Machine-learning estimates, not calculations

estimated r²SCAN+rVV10 predicts that MoSe2(0001) (P63/mmc) on top of TlAgTe(001) (Pnma) has a separation work of 0.27 J m⁻².